Machine-learning estimates, not calculations

compound & space group & case & method & remark & result \\
\hline
α-quartz silicon dioxide & - & potassium–calcium complex ($\mathrm{K_{i}}$–$\mathrm{Ca_{Si}}$) & surrogate hybrid DFT (HSE06) & shallow levels aren't counted & (0/1+) defect level above the top of the valence band 1.93 eV \\
monoclinic HfZrO$_4$ (hafnium zirconate) & Pc & zinc–zinc complex (ZnZr–ZnHf), chemically ordered alloy & ML-estimated hybrid DFT (HSE06) & shallow levels aren't counted & (1+/2+) defect level above the top of the valence band 0.34 eV \\
monoclinic HfO2 & P21/c & B on Hf's site next to interstitial Cu & ML-estimated hybrid DFT (HSE06) & shallow levels aren't counted & (2+/3+) defect level above the top of the valence band 0.2 eV \\
α-quartz germanium oxide & - & beryllium–boron complex (BeGe–BGe) & surrogate hybrid DFT (HSE06) & shallow levels aren't counted & (1-/0) defect level above the top of the valence band 2.12 eV \\
AlN (aluminium nitride) & - & iron–tungsten complex ($\mathrm{Fe_{i}}$–$\mathrm{W_{Al}}$) & ML-hybrid DFT (HSE06) & shallow levels aren't counted & (0/1+) defect level above the top of the valence band 3.76 eV \\
baddeleyite (zirconium oxide) & - & titanium–niobium complex (TiZr–NbZr) & ML-estimated hybrid DFT (HSE06) & shallow levels aren't counted & (0/1+) defect level above the top of the valence band 3.52 eV \\
hexagonal boron nitride & - & rhenium–lanthanum complex (ReB–LaB) & ML-estimated hybrid DFT (HSE06) & shallow levels aren't counted & (2-/1-) defect level above the top of the valence band 5.19 eV \\
sapphire (aluminium oxide) & - & yttrium–manganese complex (YAl–MnAl) & ML-hybrid DFT (HSE06) & shallow levels aren't counted & (1-/0) defect level above the top of the valence band 3.62 eV \\
hexagonal lanthanum(III) oxide & - & tin–germanium complex (SnLa–GeLa) & ML-hybrid DFT (HSE06) & shallow levels aren't counted & (0/2+) defect level above the top of the valence band 3.34 eV \\
4H-SiC & P63mc & vacancy of C next to interstitial Fe & ML-hybrid DFT (HSE06) & shallow levels aren't counted & (1+/2+) defect level above the top of the valence band 0.94 eV \\
Si (elemental silicon) & - & substitutional vanadium adjacent to substitutional tin & estimated hybrid DFT (HSE06) & shallow levels aren't counted & (0/1+) defect level above the top of the valence band 0.68 eV \\
bixbyite In2O3 & Ia-3 & Br on O's site next to Mg on In's site & ML-hybrid DFT (HSE06) & shallow levels aren't counted & (0/2+) defect level above the top of the valence band 0.84 eV \\
GaN (gallium(III) nitride) & - & potassium–carbon complex (KGa–CN) & estimated hybrid DFT (HSE06) & shallow levels aren't counted & (2-/1-) defect level above the top of the valence band 1.72 eV \\
diamond (carbon) & - & fluorine–tin complex ($\mathrm{F_{i}}$–$\mathrm{Sn_{C}}$) & ML-predicted hybrid DFT (HSE06) & shallow levels aren't counted & (1-/0) defect level above the top of the valence band 1 eV \\